Estimates, from a fitted model

# ML-estimated formation enthalpy [eV/atom]; ML-estimated heat conductivity [W/(m K)]; ML-estimated volume per atom [Å³]
Ir6Sb6Y: -0.46 7.1 19.37
Pd5Sb3: -0.51 14.6 17.75
Cl6Cs2NaYb: -2.46 0.98 30.3
ZrZn2TeO7: -2.14 2.36 11.56
Sc4RuC4: -0.70 13.3 12.79
H4NO8S2Y: -1.64 1.42 10.64
Cl8Mg3: -1.91 2.40 22.8
Sr2As6O17: -1.88 3.58 12.70
Sc3IrO7: -2.91 6.3 11.23
Ba2O9SrTi3: -3.45 3.56 12.50
BiS0.3Se0.7I: -0.37 0.58 31.4
Br2Cl2FeS2Sb2: -0.67 0.75 26.0
Br13Gd3Mn2: -1.81 0.72 30.6
In0.92Ti0.08O2: -1.77 4.91 12.14
Cr1.25Ga0.75O3: -2.36 7.1 10.10
GeTa3: -0.24 11.6 17.09